This document contains no calculations or measurements, only machine-learned estimates of what each named method would give. Some random noise has been added.

For the dopant segregation energy (positive if the dopant prefers the semiconductor interior to every interface site) for the Mo$_3$Ge (A15)/Ge(110) interface with Te on a host lattice site (remark: an idealized interface), the estimated r2SCAN value is -2.4 eV.
The estimated r2SCAN functional places the best-site segregation energy for one Pd atom in an interstitial position at the interface that SiGe(110) forms with Yb (fcc) (remark: an idealized interface) at about -1.76 eV.
At the estimated r2SCAN level, the segregation energy (final minus initial energy as the dopant leaves the semiconductor interior for the best interface site) for the Hf_i defect at the ScPt/Si(111) interface (remark: an idealized interface) is -2.6 eV.
Entry for substitutional Se located at the Si(111)/ErBi (relaxed from COD 1539423) boundary (remark: an idealized interface): estimated r2SCAN segregation energy (energy change on moving the dopant from inside the semiconductor to its most stable interface site) = -2.3 eV.
The table lists the estimated r2SCAN segregation energy per dopant atom for the Sc_i defect at the V$_5$Si$_3$/Ge(001) interface (remark: an idealized interface) as -2.9 eV.
Density functional theory with estimated r2SCAN puts the bulk-to-interface transfer energy (dopant energy at the best interface site minus that in the semiconductor) for substitutional Sb where Ca meets Si(110) (remark: an idealized interface) at -1.8 eV.
